formula & functional & remark & effective work function [eV] \\
\hline
Os3Ta on amorphous Al2O3 with 4.5 O/nm² between them & ML-r2SCAN & a learned potential made the glass; this method failed a lab check & 4.81 \\
BeZr deposited on HfO$_{2}$ & ML-r2SCAN & a learned potential made the glass; this method failed a lab check & 3.50 \\
crystalline Nb$_{3}$W deposited on HfO$_{2}$ & ML-r2SCAN & a learned potential made the glass; this method failed a lab check & 3.80 \\
ZnMo deposited on ZrO$_{2}$ & ML-r2SCAN & a learned potential made the glass; this method failed a lab check & 3.93 \\